Estimates for ideal, clean interfaces

β-DyH2(111) on a hexagonal Zn(0001) substrate / estimated r2SCAN+rVV10 / work of separation: 1.4 J/m²
monoclinic Nb6C5(021) on a cubic NaCl(100) substrate / estimated r2SCAN+rVV10 (remark: this method failed a lab check: work of separation) / work of separation: 0.7 J/m²
orthorhombic Ni3B(010) on a tetragonal Ba2TiSi2O8(100) substrate / estimated r2SCAN+rVV10 (remark: this method failed a lab check: work of separation) / work of separation: 1.2 J/m²
hexagonal SrAg5(10-10) on a tetragonal Fe2B(001) substrate / estimated r2SCAN+rVV10 / work of separation: 2.2 J/m²
Si-terminated A15-structured Mo3Si(110)/TiAl(101) interface / estimated r2SCAN+rVV10 (remark: this method has passed no lab check, and failed one on pairs that react) / work of separation: 3.6 J/m²
B3 BeTe(111)B on a cubic GaAs(111)B substrate / estimated r2SCAN+rVV10 / work of separation: 1.1 J/m²
tetragonal MoSi2(101) on a cubic HfC(100) substrate / estimated r2SCAN+rVV10 / work of separation: 2.6 J/m²
P63/mmc Ru(10-11) on P6/mmm AlB2(0001) / estimated r2SCAN+rVV10 / work of separation: 5.5 J/m²
P6/mmm MgB2(10-10) on R-3 CaPtF6(01-12) / estimated r2SCAN+rVV10 (remark: this method failed a lab check: work of separation) / work of separation: 4.2 J/m²
rhombohedral As(0001) on an orthorhombic Pd2B(010) substrate / estimated r2SCAN+rVV10 / work of separation: 1.3 J/m²
rock salt-structured NaCl(001)/In(101) interface / estimated r2SCAN+rVV10 (remark: this method failed a lab check: a work of adhesion's change between two substrates) / work of separation: 0.3 J/m²
hexagonal Ti2AlC(0001) on a trigonal Hf2N2S(0001) substrate / estimated r2SCAN+rVV10 (remark: this method failed a lab check: work of separation) / work of separation: 3.5 J/m²
I4/mcm Hf2Ge(112) on P63/mmc Ta2AlC(0001) / estimated r2SCAN+rVV10 / work of separation: 4.6 J/m²
rhombohedral Ni3S2(10-11) on a zircon-type ZrSiO4(110) substrate / estimated r2SCAN+rVV10 (remark: this method failed a lab check: work of separation) / work of separation: 0.5 J/m²
Pnma Nb2C(100) on Pnnm OsSb2(010) / estimated r2SCAN+rVV10 (remark: this method failed a lab check: work of separation) / work of separation: 2.4 J/m²
tetragonal Pt2Si(100) on a hexagonal Ti2AlC(0001) substrate / estimated r2SCAN+rVV10 / work of separation: 4.6 J/m²